# Approximate values from a learned model for materials that may not exist (not simulated directly)

When MnGe(AlO$_{3}$)$_{2}$ in R$\bar{3}$ is calculated with ML-r²SCAN+U, the maximum phonon gap width Δω$_{max}$ is 5 1/cm.

We ran ML-DFT-r2SCAN on FeGaGe$_{2}$ in I4/mmm and found that its maximum phonon gap width Δω$_{max}$ is 1 1/cm.

When rhombohedral B6Li2O12Tc in R-3 is calculated with ML-r²SCAN+U, the maximum phonon gap width Δω$_{max}$ is 157 1/cm.

We ran ML-DFT-r2SCAN on Ra(PF$_{6}$)F in P$\bar{1}$ and found that its maximum phonon gap width Δω$_{max}$ is 139 1/cm.

We ran ML-DFT-r2SCAN on Cs$_{2}$Cu$_{2}$SnS$_{4}$ in Fddd and found that its maximum phonon gap width Δω$_{max}$ is 54 1/cm.

When Sr4Ca4Cu6O19 in C2 is calculated with ML-r²SCAN+U, the maximum phonon gap width Δω$_{max}$ is 38 1/cm.

We ran ML-r²SCAN+U on MnSb$_{2}$O$_{4}$ in P4$_{2}$/m and found that its maximum phonon gap width Δω$_{max}$ is 49 1/cm.

We ran ML-r²SCAN+U on MnHfO$_{3}$ in R$\bar{3}$ and found that its maximum phonon gap width Δω$_{max}$ is 15 1/cm.

When BaTiOCl4 in Pbcm is calculated with ML-DFT-r2SCAN, the maximum phonon gap width Δω$_{max}$ is 190 1/cm.

When SrUO$_{2}$N in C222 is calculated with ML-DFT-r2SCAN, the maximum phonon gap width Δω$_{max}$ is 39 1/cm.

We ran ML-DFT-r2SCAN on He$_{2}$Cu$_{3}$As$_{4}$O$_{3}$ in Fd$\bar{3}$m and found that its maximum phonon gap width Δω$_{max}$ is 142 1/cm.

When MnAs$_{4}$O$_{7}$ in P1 is calculated with ML-r²SCAN+U, the maximum phonon gap width Δω$_{max}$ is 55 1/cm.

When SiAs$_{4}$Se$_{8}$ in F$\bar{4}$3m is calculated with ML-r²SCAN+rVV10, the maximum phonon gap width Δω$_{max}$ is 90 1/cm.

When HfRhGe in Pnma is calculated with ML-DFT-r2SCAN, the maximum phonon gap width Δω$_{max}$ is 17 1/cm.

We ran ML-DFT-r2SCAN on Hf3Ti2C in P4132 and found that its maximum phonon gap width Δω$_{max}$ is 239 1/cm.

We ran ML-r²SCAN+rVV10 on Ra4Sr3MgCl16 in R3m and found that its maximum phonon gap width Δω$_{max}$ is 14 1/cm.

We ran ML-DFT-r2SCAN on GeSiAs$_{2}$ in R3m and found that its maximum phonon gap width Δω$_{max}$ is 97 1/cm.

When C$_{14}$H$_{14}$Co$_{2}$Br$_{2}$N$_{4}$ in P$\bar{1}$ is calculated with ML-r²SCAN+rVV10, the maximum phonon gap width Δω$_{max}$ is 1436 1/cm.

When Sr$_{2}$CoN$_{2}$ in I4/mmm is calculated with ML-DFT-r2SCAN, the maximum phonon gap width Δω$_{max}$ is 309 1/cm.

We ran ML-r²SCAN+rVV10 on CuI2F12 in P-1 and found that its maximum phonon gap width Δω$_{max}$ is 54 1/cm.

We ran ML-r²SCAN+U on Sr2RuVO6 in P-1 and found that its maximum phonon gap width Δω$_{max}$ is 65 1/cm.

When CoTl$_{4}$O$_{8}$ in R$\bar{3}$m is calculated with ML-r²SCAN+U, the maximum phonon gap width Δω$_{max}$ is 16 1/cm.

We ran ML-DFT-r2SCAN on NaHgVO$_{4}$ in P$\bar{1}$ and found that its maximum phonon gap width Δω$_{max}$ is 198 1/cm.

We ran ML-r²SCAN+U on MnOF in Imma and found that its maximum phonon gap width Δω$_{max}$ is 24 1/cm.

When MgPdCuAg in F$\bar{4}$3m is calculated with ML-DFT-r2SCAN, the maximum phonon gap width Δω$_{max}$ is 27 1/cm.

When Cr2GeMo23C6 in P-6m2 is calculated with ML-DFT-r2SCAN, the maximum phonon gap width Δω$_{max}$ is 148 1/cm.

When FeNi$_{8}$ in I4/mmm is calculated with ML-DFT-r2SCAN, the maximum phonon gap width Δω$_{max}$ is 0 1/cm.

When In$_{2}$MgTe$_{4}$ in I4$_{1}$/acd is calculated with ML-r²SCAN+rVV10, the maximum phonon gap width Δω$_{max}$ is 42 1/cm.

When Am$_{3}$V$_{9}$Zn$_{3}$CuO$_{33}$ in P2/m is calculated with ML-r²SCAN+U, the maximum phonon gap width Δω$_{max}$ is 132 1/cm.

When Rb2CoSiO4 in Cmc21 is calculated with ML-r²SCAN+U, the maximum phonon gap width Δω$_{max}$ is 226 1/cm.

We ran ML-DFT-r2SCAN on LaNb$_{3}$O$_{9}$ in Pnma and found that its maximum phonon gap width Δω$_{max}$ is 15 1/cm.

When MgInAlTe4 in I-4 is calculated with ML-r²SCAN+rVV10, the maximum phonon gap width Δω$_{max}$ is 79 1/cm.